Estimated by a model fitted to DFT

formula; symmetry; case; functional; remark; result
3C-silicon carbide; F4̄3m, no. 216; P_Si–Be_Si pair; ML-hybrid DFT (HSE06); -; binding energy (positive if they attract) (Be_Si(-2) + P_Si(+1) → Be_Si–P_Si(-1)) 0.97 eV
wurtzite aluminum nitride; -; Ga_N–Ca_Al pair; ML-estimated hybrid DFT (HSE06); shallow levels aren't counted; transition level above valence band (+4/+3) 0.33 eV
m-hafnium oxide; -; Liᵢ–As_Hf pair; surrogate hybrid DFT (HSE06); -; binding energy (positive if they attract) (As_Hf(-3) + Li_i(+1) → As_Hf–Li_i(-2)) 1.62 eV
silicon-I; -; Feᵢ–Sb_Si pair; ML-hybrid DFT (HSE06); shallow levels aren't counted; transition level above valence band (+2/+1) 0.34 eV
rutile GeO2; P42/mnm; C on O's site next to a vacancy of Ge; ML-estimated hybrid DFT (HSE06); -; binding energy (positive if they attract) (between neutral defects) 6.3 eV
IGZO (InGaZnO₄); P2/m, no. 10; Zn_Ga–S_O pair, alloy in an ordered configuration; ML-hybrid DFT (HSE06); shallow levels aren't counted; transition level above valence band (+5/+3) 0.45 eV
zinc-blende Si₀.₅Ge₀.₅; -; complex of a vanadium dopant on a Ge site and a B dopant on a Si site, alloy in an ordered configuration; surrogate hybrid DFT (HSE06); shallow levels aren't counted; transition level below conduction band (0/-2) 0.17 eV
β-Ga2O3; C2/m; Nb on Ga's site next to S on O's site; surrogate hybrid DFT (HSE06); -; binding energy (positive if they attract) (Nb_Ga(0) + S_O(0) → Nb_Ga–S_O(0)) -0.06 eV
diamond (carbon); -; Kᵢ–Feᵢ pair; ML-predicted hybrid DFT (HSE06); -; binding energy (positive if they attract) (Fe_i(-1) + K_i(+1) + e⁻ → Fe_i–K_i(-1)) 2.37 eV
α-quartz silica; P3₂21, no. 154; Cuᵢ–V_Si pair; surrogate hybrid DFT (HSE06); shallow levels aren't counted; transition level above valence band (-1/-2) 5.02 eV
gallium antimonide (GaSb); F4̄3m, no. 216; diffusion of interstitial Pt, zinc-blende, charge state 0; ML-DFT (r2SCAN); -; migration barrier 0.48 eV
m-zirconia; -; W_Zr–Ge_Zr pair; ML-estimated hybrid DFT (HSE06); shallow levels aren't counted; transition level above valence band (+2/+1) 3.14 eV
SnO; P4/nmm; Pt migration by the interstitial mechanism, tetragonal, charge 0; estimated DFT (r2SCAN); -; migration barrier 0.89 eV
tetragonal strontium titanate; I4/mcm, no. 140; Sc_Ti–Hf_Ti pair; estimated hybrid DFT (HSE06); -; binding energy (positive if they attract) (Hf_Ti(0) + Sc_Ti(-1) → Hf_Ti–Sc_Ti(-1)) -0.17 eV
diamond-cubic germanium; -; Feᵢ–P_Ge pair; surrogate hybrid DFT (HSE06); shallow levels aren't counted; transition level above valence band (+2/+1) 0.14 eV
zinc-blende cadmium telluride; F4̄3m, no. 216; Br_Te–Br_Te pair; ML-estimated hybrid DFT (HSE06); -; binding energy (positive if they attract) (Fermi level at the conduction band's bottom) -0.04 eV